In intermetallic BiCd2 the ML-estimated melting point is 360 K at room temperature.